Estimates, from a fitted model

For each compound: ML-estimated room-temperature thermal conductivity [W/(m K)]; ML-estimated enthalpy of formation from the elements [eV/atom]; ML-estimated linear thermal expansivity [10⁻⁶/K]
SrCo$_{0.5}$Ni$_{1.5}$As$_2$ is 15, -0.67, 16
Tl$_3$SbSe$_3$ is 0.32, -0.35, 22
KY(WS$_4$)$_2$ is 1.6, -1.04, 17
CsNd$_2$Br$_7$ is 0.42, -2.25, 33
Hf$_2$Sm$_2$O$_7$ is 2.0, -3.84, 8
AgHg2BiO4 is 1.4, -0.67, 13
NaBa$_2$AlS$_4$ is 1.1, -1.96, 18
Ca0.6Tm0.001W1.399O4 is 4.1, -2.46, 8